Estimates from a network trained on simulations for known or invented materials (not first-principles results).

| Crystal | Space group | System | Functional | Remark | Result |
|---|---|---|---|---|---|
| Ca7Al9Zn4Au5 | P4mm | - | ML-r2SCAN meta-GGA | - | max. plasma freq. 5.0 eV |
| K3Ba2NpO6 | C2/m | - | ML-r2SCAN meta-GGA | - | density ρ 5.3 g/cm^3 |
| Cs4BeSb2 | R-3m | - | ML-r2SCAN+SOC | - | α (VB spin splitting) 0.000 eV Å |
| Ho2Cu(SeO4)2(TeO3)2 | P-1 | - | ML-r2SCAN meta-GGA | - | electron DOS mass m_de 15 mₑ |
| NaClO2 | C2/c | - | ML-HSE06 hybrid DFT | - | optical refractive index 1.54 |
| NaDyS2 | R-3m | - | ML-r2SCAN+rVV10 | - | electron eff. mass (ab plane) 0.5 mₑ |
| SnAlIn6 | P4/mmm | - | ML-r2SCAN meta-GGA | - | Debye temperature θ_D 117 K |
| Fe5N4 | R-3m | - | ML-r2SCAN meta-GGA | - | visible transmittance T_vis at a film thickness of 10 nm 27 % |
| Ti8FePd3Ru3 | P4/mmm | - | ML-r2SCAN meta-GGA | - | avg. Im ε_inter for λ from 800 to 2500 nm 38 |
| Zr2Se3 | P2_1/m | - | ML-r2SCAN meta-GGA | - | speed of sound (transverse waves) 2.4 km/s |
| Pd3PtBi2 | Immm | - | ML-r2SCAN meta-GGA | - | Fermi velocity v_F (rms) 5.4 ×10⁵ m/s |
| NaZn5Al7 | Imm2 | - | ML-r2SCAN meta-GGA | - | interband ε_2 at 5 eV 1.9 |
| AgBa4OAsH7Cl | C2/m | - | ML-r2SCAN+rVV10 shifted to the HSE06 gap | - | ideal solar cell efficiency for a 0.5 μm thick absorber with direct absorption only 12 % |
| PdZr2Zn9 | R-3m | - | ML-r2SCAN meta-GGA | - | modulus of elasticity 151 GPa |
| MgCr5Ir3Pd3 | C2/c | - | ML-r2SCAN meta-GGA | - | elastic constant C44 111 GPa |
| tetragonal PbTiO3(100) grown on chalcopyrite CuInTe2(110), fit 2 | - | - | ML-r2SCAN+rVV10 | - | interface dipole potential step ΔV -0.5 eV |
| Sc4TeRh16S | I2_12_12_1 | - | ML-r2SCAN meta-GGA | - | density ρ 10 g/cm^3 |
| Ta2S3 | P2_1/m | - | ML-r2SCAN+rVV10 | - | formation energy per atom including spin-orbit coupling -1.1 eV/atom |
| Nb3PdPt2S9 | C2 | - | ML-r2SCAN meta-GGA | - | Debye temperature θ_D 239 K |
| amorphous silicon aluminum lanthanum oxynitride (Si0.64Al0.25La0.11O1.257N0.375) | - | - | ML-r2SCAN+rVV10 | a learned potential made the glass | mean bond length 1.86 Å |
| Ta8MnZn7Ag14O2 | Pmm2 | - | ML-r2SCAN meta-GGA | - | reflectivity at 450 nm 53 % |
| La14Mg3U2N20 | P2/m | - | ML-r2SCANh, of the electrons alone, at long wavelengths | - | optical refractive index 2.7 |
| Si0.09375Ge0.90625/Zn0.5625Cd0.4375S heterojunction, (001) orientation, at the in-plane lattice constant of GaAs | - | - | ML-HSE06+SOC | - | predicted band gap of Zn0.5625Cd0.4375S 2.6 eV |
| DyBi2O4Br | P4/mmm | at 300 K | ML-r2SCAN meta-GGA | - | thermal diffusivity α (lattice only) 3.4 mm²/s |